# Properties predicted by machine learning for possibly hypothetical materials (not calculations)

Formula & Symmetry & Method & Density [g/cm^3] \\
\hline
HfCrNiC₂ & Imm2 & ML-DFT (r2SCAN) & 9.6 \\